Machine-learning estimates

crystal & space group & functional & static dielectric constant \\
\hline
monoclinic LiSrBO3 & P21/c & ML-r²SCAN & 8.9 \\
tetragonal RbAlF4 & P4/mbm & ML-r²SCAN & 5.95 \\
orthorhombic BiMg2AsO6 & Pnma & ML-r²SCAN & 14.0 \\
orthorhombic CsPrPoS & Pmma & ML-r²SCAN and r²SCAN+rVV10 & 12.8 \\
rhombohedral HgGa12Sb12S & R3 & ML-r²SCANh & 16.6 \\
Sr4Be9Hg2Cl2O14 & Pmmn & ML-r²SCAN & 11.5 \\
cubic Zr3SnO8 & P-43m & ML-GGA-PBEsol & 34.1 \\
rhombohedral CuPO3 & R-3 & ML-r²SCAN & 6.48 \\
CrTaO4 & P-1 & ML-HSEsol & 19.7 \\
Sc6MoO12 & P4/mbm & ML-r²SCAN & 53.3 \\
triclinic Zr5Ge3O16 & P1 & ML-r²SCANh & 17.9 \\
cubic Li2BeCl4 & Fd-3m & ML-r²SCAN & 7.8 \\
Sr3TeO4Br2 & Amm2 & ML-r²SCANh & 10.4 \\
tetragonal Sr2NiF6 & I4/mmm & ML-r²SCAN+U and HSE06 & 12.1 \\
Ba2HCl2F & P4/nmm & ML-r²SCAN & 8.3 \\
tetragonal Be2SnSiAs4 & I-4 & ML-r²SCAN & 12.0 \\
tetragonal PrOF & P4/nmm & ML-r²SCAN & 13.1 \\
orthorhombic BaSrCdSbP & Cmc21 & ML-r²SCAN and r²SCAN+rVV10 & 16.8 \\
monoclinic In2F3 & C2/m & ML-r²SCAN & 22.1 \\
monoclinic Ba2CaO2At2 & C2/m & ML-HSEsol & 11.6 \\
trigonal Ba3Ti2ZnS8 & P3121 & ML-r²SCAN & 15.5 \\
tetragonal Tl2BeSnTe4 & I-42m & ML-r²SCAN & 30.7 \\
orthorhombic BaAl2S4 & Cccm & ML-r²SCAN & 7.6 \\
monoclinic Cu2MnSnO4 & P2/m & ML-r²SCAN+U and HSE06 & 9.0 \\